Ag5H2F12 (space group P21/c), at 300 K | ML-r2SCAN meta-GGA | lattice thermal conductivity κ_pure of isotopically pure material 1.15 W m⁻¹ K⁻¹
IrCaTlCl6 (space group P312, #149) | ML-r2SCAN+rVV10 | estimated VBM–CBM gap 2.40 eV
amorphous Ti51Si44In5 oxide | ML-r2SCAN+rVV10 (remark: a learned potential made the glass) | density (d) 3.12 g/cm³
Ti0.52Zr0.41La0.07O1.965 glass | ML-r2SCAN with HSE06's shift (remark: a learned potential made the glass; this method failed a lab check) | estimated optical gap E_opt from Tauc extrapolation 4.25 eV
MgAl2Se4 (0001)/MnTe (0001) heterointerface | ML-r2SCAN+rVV10 with HSE06 band edges | valence band discontinuity ΔEv (positive if higher in MgAl2Se4) 0.15 eV
ReWCu2O6 (space group R-3, #148), (01-12) facet, from the bulk band edges | ML-HSE06 hybrid DFT | ionization energy 5.19 eV
LaF3 (lanthanum fluoride) (space group Pnma, #62), migration of the F interstitial, ion charge: -1, path: the easiest | ML-r2SCAN on a learned potential's paths | diffusion barrier 0.29 eV
Mo2TeI2 (space group Cmcm, #63) | ML-r2SCAN+rVV10 | bulk elastic modulus 27.4 GPa
PuNa5O6 (space group C2/m, #12) | ML-r2SCAN+U | heat of formation -2.16 eV per atom
interface of In0.1875Al0.125Ga0.6875As0.5P0.5 with AlxGa1−xAs (x = 0.875) on GaAs(001) | ML-HSE06 with spin–orbit coupling (remark: this method failed a lab check) | conduction band discontinuity ΔEc (positive if higher in Al0.875Ga0.125As) -0.04 eV
Ba4N2S (space group Cmcm, #63), (001) facet, from the bulk band edges | ML-r2SCAN meta-GGA | ionization energy 1.93 eV
NiP3/ZnTe (001) stack | ML-r2SCAN meta-GGA | interface energy 0.89 J/m^2